Within ML-r2SCAN+rVV10, C12H15Cl5O5 (P-1, No. 2) is found to have a hole eff. mass of 11.8 m0.

Within ML-DFT-r2SCAN, Ca16La4Ag15Pd5 (P-6m2) is found to have a K_0 of 43.1 GPa.